A fitted model's guesses for known or invented materials (not first-principles results)

[ML-r2SCAN meta-GGA] YCuAuSi2 (I-4m2): estimated SOC-corrected band gap = 0.0 eV
[ML-r2SCAN meta-GGA] Sc2TiN2 (Pnma): imaginary part of the interband dielectric function at 0.5 eV = 40
[ML-r2SCAN meta-GGA] Sc4IrHf2 (C2/m): resistivity × MFP along the best axis = 13 ×10⁻¹⁶ Ω m²
[ML-r2SCAN meta-GGA] Zr2PtAl2 (P4/mbm): 650 nm reflectance = 52 %
[ML-r²SCAN+rVV10] Si(110) [Fd-3m] with a CaCN2(01-12) [R-3m] overlayer: interface dipole potential = -2.7 eV
[ML-r2SCAN meta-GGA] BaCaLa3Y3SbSe7 (Amm2): ρλ along the worst axis = 41 ×10⁻¹⁶ Ω m²
[ML-r²SCAN+rVV10 with HSE06 band edges] Cd2In6SiTeS8 (P1), missing In atom (v_In), in the growth limit that most favours this defect (remark: further charges may be stable): E_form at the VBM (q = -1) = 3.0 eV
[ML-r2SCAN meta-GGA] BaPdIn (C2/m): DOS at the Fermi level = 0.51 per eV per atom
[ML-r2SCAN meta-GGA] ZnGa2SnN4 (Pm), at T = 300 K: phonon thermal diffusivity = 25 mm²/s
[ML-r²SCAN shifted to the HSE06 gap] Rb4SrTiRu2O9 (C2/m): 589 nm refractive index = 2.4
[ML-r2SCAN meta-GGA] GaHfAu6 (Pmm2): volume-normalized absorption cross section of a small nanosphere in water (400–700 nm) = 16 μm²/μm³
[ML-r2SCAN meta-GGA] La3Al2Si4Pt3Rh3 (Cmcm): real part ε1 of the complex permittivity for 633 nm light = 1
[ML-r2SCAN meta-GGA] Ca2TiSi4O12 (P2_1/m): max. polar LO freq. = 1196 cm⁻¹
[ML-r²SCAN+U+rVV10 shifted to the HSE06 gap] Cs3UCl6 (P2_1/c): V-number = 24
[ML-r2SCAN meta-GGA] BaSr6CaGe4Au6 (R-3m): universal anisotropy index A^U = 0.4
[ML-r²SCAN shifted to the HSE06 gap] BiTa2O6Cl (Imma): refractive index along the c axis at 589 nm = 2.3
[ML-r2SCAN meta-GGA] YTaPt6 (P4/mmm): imaginary part of the interband dielectric function at 1.5 eV = 29
[ML-r²SCAN+SOC] Rb3Li2I5 (Imm2): CB spin-splitting coefficient α = 0.089 eV Å
[ML-r2SCAN meta-GGA] Mg2PtZn2 (C2/m): 550 nm reflectance = 67 %
[ML-r2SCAN meta-GGA] ordered LaAl0.25Ga0.75 (Pmm2): imaginary part of the interband dielectric function at 5 eV = 7.8
[ML-r2SCAN meta-GGA] HfNb2InCo (P21/m): imaginary part of the interband dielectric function at 1.25 eV = 34
[ML-r2SCAN meta-GGA] Li2Ba3S4 (Pbca): electron DOS effective mass = 1.1 m₀
[ML-r2SCAN meta-GGA] PbCaZnF6 (P-31c): cell volume per atom = 16 Å³/atom
[ML-r2SCAN meta-GGA] Ti8Zn2Ag3Ru3 (F-43m): 450 nm reflectance = 53 %
[ML-r²SCAN+rVV10 and r²SCAN] Ca2OS (P3m1): longitudinal piezoelectric e constant maximised over direction = 0.8 C/m2
[ML-r²SCAN shifted to the HSE06 gap] Ra2In2Ga13BiO26 (R-3): estimated absorption onset energy minus bandgap = 0.48 eV
[ML-r2SCAN meta-GGA] BaIn5 (P6/mmm): bulk modulus B = 37 GPa
[ML-r²SCAN+rVV10] Cs4Sn2Te7 (C2/c): estimated SOC-corrected band gap = 1.3 eV
[ML-r2SCAN meta-GGA] In5Te5Br (Pmn2_1), at T = 300 K: frequency at 90% cumulative lattice thermal conductivity = 97 cm⁻¹
[ML-r2SCAN meta-GGA] MnGa4 (I4/mmm): magnetic energy difference ΔE = E_other − EFM (lowest-energy other order) = -44 meV per magnetic atom
[ML-r²SCAN+U] SrMgCo2F8 (Cmmm): stiffness matrix element C66 = 6 GPa
[ML-r2SCAN meta-GGA] LiMnFe8 (P-6m2): total magnetic moment per atom = 1.97 μ_B/atom